Predictions of a model fitted to DFT for known or invented materials (not simulated directly).

We ran ML-r2SCAN meta-GGA on Sr2Al9Cr5Pd (space group F-43m) and found that its reflectance (450 nm) is 51.4 %.